Y₃Ge₂Pt₂S₄ (Pm) was studied in ML-vdW-DF-cx, where its formation energy equals -1.42 eV per atom.